Surrogate-model predictions

Q: What does estimated hybrid DFT (HSE06) give for the P_O-C_Al complex in alpha-aluminium oxide?
A: The binding energy of the complex (isolated defects minus complex) for C_Al^{-} + P_O^{-} -> (C_Al–P_O)^{2-} is 2.88 eV.

Q: What does ML-hybrid DFT (HSE06) give for the F_i-Nb_Ga complex in gallium(III) nitride (GaN)?
A: The binding energy of the complex (isolated defects minus complex) for neutral defects is 3.02 eV.

Q: What does surrogate hybrid DFT (HSE06) give for the O_i-K_i complex in ferroelectric orthorhombic hafnium dioxide?
A: The binding energy of the complex (isolated defects minus complex) for E_F at the CBM is -0.01 eV.

Q: What does ML-hybrid DFT (HSE06) give for the Na_i-H_i complex in 4H-silicon carbide?
A: The binding energy of the complex (isolated defects minus complex) for E_F at midgap is 0.5 eV.

Task: estimate the estimated hybrid DFT (HSE06) result for the N_i-Pt_Si complex in silicon (Si) (remark: shallow levels aren't counted).
Answer: (0/+) level relative to the valence band maximum 0.34 eV

Task: estimate the ML-estimated hybrid DFT (HSE06) result for Be on Al's site next to interstitial Li in wurtzite AlN in P63mc.
Answer: binding energy of the complex (isolated defects minus complex) for Be_Al^{-} + Li_i^{+} -> (Be_Al–Li_i)^{0} 1.19 eV

Task: estimate the surrogate hybrid DFT (HSE06) result for the N_i-Se_O complex in hafnon (hafnium orthosilicate) (remark: shallow levels aren't counted).
Answer: (−/0) level relative to the valence band maximum 3.37 eV

Task: estimate the ML-predicted hybrid DFT (HSE06) result for the Na_i-O_C complex in carbon (C) in Fd-3m, no. 227.
Answer: binding energy of the complex (isolated defects minus complex) for O_C^{-} + Na_i^{+} -> (O_C–Na_i)^{0} 3.3 eV